Output of a DFT surrogate:

Crystal  Space group  Case  Theory  Remark  Result
amorphous As74La21Ti5 oxide  -  -  an ML model of a learned potential  -  volumetric mass density 4.25 g/cm^3
Na₄RuSi (001)  P4/nmm  -  an ML model of the study of adsorption in HSE06 (starting from r²SCAN's structures)  -  HSE06 adsorption energy of H -0.11 eV
B₈GaMg₃ (112̄1)  P6/mmm  -  ML-r²SCAN  -  surface energy 1.87 J/m²
amorphous Ag14Se86  -  -  ML-r²SCAN+rVV10  a learned potential made the glass  formation energy per atom (E_form) 0.09 eV/atom
crystalline W₃Ta–a-Al₂O₃ interface  -  -  ML-r²SCAN  a learned potential made the glass  unrelaxed W_sep 2.79 J/m²
junction between K₀.₅Na₀.₅NbO₃ and sodium antimonate, pseudomorphic on KTaO₃(001)  -  -  an ML model of a dielectric-dependent hybrid with spin–orbit coupling  this method failed a lab check  conduction band offset ΔEc (positive if lower in K₀.₅Na₀.₅NbO₃) -0.79 eV
amorphous silicon yttrium aluminum oxynitride (Y/(Si+Y+Al) = 0.41, Al/(Si+Y+Al) = 0.12, N/(N+O) = 0.31)  -  -  ML-r²SCAN  a learned potential made the glass  estimated E_gap (incl. tail states) 3.53 eV
Mn₂Pt₉Sb  P4/mmm  -  ML-r²SCAN  -  rigidity modulus 72 GPa
AlLaSn₂  P4/mmm  -  ML-r²SCAN  -  bulk elastic modulus 61 GPa
dinickel phosphide deposited on silicon(110)  -  -  ML-r²SCAN with HSE06 band edges  this method failed a lab check  Schottky barrier Φn 0.55 eV
LiYS2  R-3m  -  ML-r²SCAN  -  static dielectric constant κ 18.8
Co3Ta on amorphous SiO2  -  -  ML-r²SCAN  a learned potential made the glass  unrelaxed W_sep 1.37 J/m²
platinum silicide (101) (Pnma)/dysprosium dihydride (110) (Fm3̄m)  -  -  ML-r²SCAN+rVV10  this method failed a lab check  interfacial work of separation 2.30 J/m²
MnZnCu4P3  F-43m  neutral P vacancy, P-rich  ML-r²SCAN+rVV10  -  formation enthalpy 1.46 eV
Ga2Si4O11  P-1  interstitial Ga  ML-HSE06  further charges may be stable  ε(0/+) − Ev 4.67 eV
Ce₃LaN₅Tm₂ (110)  F4̄3m  -  ML-r²SCAN  -  work function φ 2.35 eV